Estimates, from a fitted model

For each compound: ML-estimated low-frequency dielectric constant; ML-estimated band gap [electron volts]
lithium aluminum disulfide | 6.7 4.8
GaCoO3 | 12.7 2.1
KCuIn3O6 | 12.2 2.2
SrSmGaO4 | 18.6 4.9
HoV2BiO8 | 23.5 2.6
Ba3As2F16 | 7.1 7.1
MgAsH3C4N2O3 | 5.1 3.6
Ba2HoNbCe0.018O3.018S3.018 | 30.4 2.1